ML-r2SCAN predicts that SrCa2Pd2 (space group C2/c) has a predicted Eg of 0.00 eV.
ML-r2SCAN gives the (20-1) surface plane of Ag2Er2GeS6 (space group C2/m) (from the bulk band edges) (remark: 4f levels left out) an IP of 5.94 eV.
ML-r²SCAN and r²SCAN+rVV10 predicts that Ge2S (space group C2) has a high-frequency dielectric constant of 12.5.
ML-r2SCAN predicts that Zn2MoSiN4 (space group P63/mmc) has a r2SCAN high-frequency relative permittivity of 9.6.